## C6H9ClN4O (P-1)
ML-r²SCAN+rVV10 shifted to the HSE06 gap results
constringence: 23.4

## strontium gallium oxide Sr3Ga2O6 (Cmce)
ML-r²SCAN shifted to the HSE06 gap results
constringence: 37.6

## C10H5Ag2N3S4 (Cc)
ML-r²SCAN+rVV10 shifted to the HSE06 gap results
constringence: 11.6

## C8H14CuO12 (P21)
ML-r²SCAN+rVV10 shifted to the HSE06 gap results
constringence: 57.4

## BaInKF6 (P-31c)
ML-r²SCAN shifted to the HSE06 gap results
constringence: 88

## Sr2Co(SO3)2Cl2 (P21/c)
ML-r²SCAN+U shifted to the HSE06 gap results
constringence: 48.6

## Sr4Sn2Se4NCl3O12 (R3c)
ML-r²SCAN+U shifted to the HSE06 gap results
constringence: 27.3

## magnesium gallium aluminum oxide MgGaAlO4 (P4_122)
ML-r²SCAN shifted to the HSE06 gap results
constringence: 63

## C4H16Cl4CuN2O2 (C2/c)
ML-r²SCAN+rVV10 shifted to the HSE06 gap results
constringence: 23.9

## calcium tin nitride CaSnN2 (R-3m)
ML-r²SCAN+rVV10 shifted to the HSE06 gap results
constringence: 15.6

## mercury cobalt chloride HgCoCl4 (P-42c)
ML-r²SCAN+U+rVV10 shifted to the HSE06 gap results
constringence: 20.8

## B10H7N3O2 (P2_1/m)
ML-r²SCAN+rVV10 shifted to the HSE06 gap results
constringence: 26.8

## H7N3Pd5 (P2_12_12_1)
ML-r²SCAN+rVV10 shifted to the HSE06 gap results
constringence: 6.9

## B4Be3O22Sc4Sr4Zn3 (P-1)
ML-r²SCAN shifted to the HSE06 gap results
constringence: 52.3

## rubidium tetrafluoroaluminate (F-43m)
ML-r²SCAN shifted to the HSE06 gap results
constringence: 121

## IO8P2Rb3 (C2/m)
ML-r²SCAN shifted to the HSE06 gap results
constringence: 26.2